Estimated by a model fitted to DFT

A K_i interstitial beside the O vacancy in monoclinic Ga2O3 was studied in surrogate HSE06, where its pair binding energy at total charge +1 equals 0.22 eV. Interstitial K beside substitutional La on the Hf sublattice in HfZrO4 in Pc (an ordered alloy) was studied in estimated HSE06, where its binding energy of the pair in charge state 0 equals 0.29 eV. The nearest-neighbour configuration of C at an interstitial site and substitutional Zn on the C site in diamond was studied in ML-estimated HSE06, where its fixed-charge binding energy for Zn_C(-2) + C_i(0) → Zn_C–C_i(-2) equals 1.86 eV. Interstitial Si diffusion in Ge in Fd-3m (diamond-cubic, charge 0) was studied in estimated r2SCAN, where its diffusion barrier equals 0.64 eV.